Neural-network predictions for real and hypothetical materials.

Calculations on cubic Tl2Zr2O7 (Fd-3m, cubic) with ML-r2SCAN+rVV10 yield a density of 8.2 g/cm³.
With ML-DFT-r2SCAN, we obtain for trigonal Cs2MgMnH6 (P-3m1, trigonal) a density of 3.2 g/cm³.
Calculations on triclinic Li2AuRhF8 (P1, triclinic) with ML-DFT-r2SCAN yield a density of 5.2 g/cm³.
With ML-r2SCAN+rVV10, we obtain for orthorhombic niobium tribromide (Pmmn, orthorhombic) a density of 4.9 g/cm³.